Estimates, from a fitted model

Columns: ML-estimated dielectric constant; ML-estimated high-frequency dielectric constant; ML-estimated band gap [eV]; ML-estimated bulk modulus B [GPa]; ML-estimated thermal conductivity [W/(m K)]
CaZn0.092Co0.828Al0.16Si1.92O6, 8, 2.93, 3.96, 120, 3.54
Si0.848Sn0.152Te, 30, 17.6, 0.93, 32, 1.43
La6MoO12, 26, 4.27, 3.10, 120, 2.12
PbTi0.15Hf0.85O3, 110, 5.5, 3.68, 110, 1.51
Ca2NdTaO6, 27, 4.11, 4.50, 140, 2.09
Na2MnS3, 10, 5.0, 1.82, 35, 1.47
Ca2ZnTeO6 (C2/m), 15, 3.63, 4.31, 140, 2.64
Ba4Gd2P5RuO21, 9, 3.05, 2.73, 80, 1.92
Ba2Ce0.009La0.009YbNbO6.036, 35, 4.29, 3.88, 140, 2.97
Gd2Ir1.84Ru0.16O7 (Fd-3m), 16, 7.2, 0.66, 190, 4.71
CZrO3, 12, 3.78, 4.65, 120, 6.8
LiBiMoWO8, 30, 5.1, 3.03, 80, 1.47
HoPS4 (holmium thiophosphate), 10, 5.5, 3.07, 46, 2.04
H2SeNiO5, 6.5, 3.03, 3.98, 54, 3.06
YCo2O4, 12, 5.0, 1.64, 170, 5.8
Mg3Co4V6O24, 9, 4.40, 1.79, 90, 3.06
La0.48Ho2.52NbO7, 25, 4.36, 3.85, 140, 0.89
Be0.13Sr0.87O, 14, 3.43, 5.34, 100, 3.00
BaCa2RuO5 (Immm), 17, 5.1, 1.10, 110, 2.21
La5As2ClO10, 15, 3.98, 3.80, 90, 1.70
Ca2MnGe2O7, 11, 3.02, 3.70, 90, 2.34
LiZnCl3, 7.6, 2.81, 6.32, 21, 1.20
InO (indium monoxide), 11, 5.4, 1.75, 90, 21.2
YbH3 (ytterbium trihydride) (Pnma), 13, 7.3, 1.84, 53, 4.49
SmGaO3, 20, 4.16, 4.94, 190, 6.1
P12TiO20 (I23), 8, 2.95, 3.37, 22, 2.92
V2Hg2S7, 17, 8.0, 1.43, 30, 0.88
CuI2 (copper(II) iodide), 7.9, 6.9, 1.48, 18, 1.48
Ag6Mo6Se2O25, 12, 4.80, 2.84, 59, 0.95
EuY2O4, 17, 4.09, 2.74, 130, 2.92
CaPr6Hf6ZrO24, 24, 4.19, 5.05, 170, 1.60
Zr0.7SrTi0.3O3, 68, 4.46, 3.75, 150, 3.78